# Machine-learning estimates for known or invented materials (not calculations)

| formula | symmetry | system | method | remark | result |
|---|---|---|---|---|---|
| Bi₄In₂S₉ | P-3c1, no. 165 | point defect V_Bi, in the growth that favours it most | ML-r²SCAN+rVV10 with HSE06 band edges | further charges may be stable | formation energy ΔEf with the Fermi level at the center of the bandgap 0.46 eV |
| SrZnPF | P4/nmm, no. 129 | point defect Se_P, in the growth that favours it most | ML-r²SCAN with HSE06 band edges | further charges may be stable | formation energy ΔEf with the Fermi level at the center of the bandgap 0.50 eV |
| Cd3ZnTe4 | I-42m | Cd on Zn's site, in the growth that favours it most | ML-r²SCAN+rVV10 with HSE06 band edges | further charges may be stable | formation energy ΔEf with the Fermi level at the center of the bandgap -0.02 eV |
| Ba₂ZnSb₂ | Ibam, no. 72 | point defect Sn_Sb, in the growth that favours it most | ML-r²SCAN+rVV10 with HSE06 band edges | further charges may be stable | formation energy ΔEf with the Fermi level at the center of the bandgap 0.70 eV |
| Ho₇P₇WO₃₁ | Pmc2₁, no. 26 | point defect Nb_P | an ML model of the study of a defect (r²SCAN, against HSE06's band edges, with one trapped carrier's self-interaction removed) | further charges may be stable | defect formation energy for a midgap Fermi level, minimized over the allowed atomic chemical potentials 1.48 eV |
| Au2SiS3 | P1 | Se on S's site | an ML model of the study of a defect (r²SCAN+rVV10, against HSE06's band edges) | further charges may be stable | defect formation energy for a midgap Fermi level, minimized over the allowed atomic chemical potentials -0.04 eV |
| BaSrAlNbO6 | F-43m | interstitial Ne | an ML model of the study of a defect (r²SCAN, against HSE06's band edges, with one trapped carrier's self-interaction removed) | further charges may be stable | defect formation energy for a midgap Fermi level, minimized over the allowed atomic chemical potentials 4.28 eV |
| Ca₂SnS₄ | Cmcm, no. 63 | point defect N_S | an ML model of the study of a defect (r²SCAN, against HSE06's band edges) | further charges may be stable | defect formation energy for a midgap Fermi level, minimized over the allowed atomic chemical potentials 3.49 eV |
| BaZnBNF4 | P21/c | Ba on Zn's site, in the growth that favours it most | ML-r²SCAN with HSE06 band edges | further charges may be stable | formation energy ΔEf with the Fermi level at the center of the bandgap 2.89 eV |
| InGe₄BiSe₉S₂ | P4/n, no. 85 | point defect Ni_Bi, in the growth that favours it most | ML-r²SCAN with HSE06 band edges | further charges may be stable | formation energy ΔEf with the Fermi level at the center of the bandgap 1.16 eV |
| MgGe3O7 | P-1 | Ge on Mg's site, in the growth that favours it most | ML-r²SCAN with HSE06 band edges | further charges may be stable | formation energy ΔEf with the Fermi level at the center of the bandgap -0.38 eV |
| Ba₂SrTeO₆ | R-3, no. 148 | point defect Sb_Te, in the growth that favours it most | ML-r²SCAN with HSE06 band edges | further charges may be stable | formation energy ΔEf with the Fermi level at the center of the bandgap -0.70 eV |
| orthopyroxene MgGeO₃ | - | point defect Al_Mg, in the growth that favours it most | ML-r²SCAN with HSE06 band edges | further charges may be stable | formation energy ΔEf with the Fermi level at the center of the bandgap -0.56 eV |
| La₆MoO₁₂ | R-3, no. 148 | point defect Oᵢ, in the growth that favours it most | ML-r²SCAN with HSE06 band edges | further charges may be stable | formation energy ΔEf with the Fermi level at the center of the bandgap 1.53 eV |
| LiGaTe₂ | I-42d, no. 122 | point defect Li_Ga, in the growth that favours it most | ML-r²SCAN+rVV10 with HSE06 band edges | further charges may be stable | formation energy ΔEf with the Fermi level at the center of the bandgap 0.73 eV |
| AuSbS3 | P31m | F on S's site, in the growth that favours it most | ML-r²SCAN+rVV10 with HSE06 band edges | further charges may be stable | formation energy ΔEf with the Fermi level at the center of the bandgap 0.65 eV |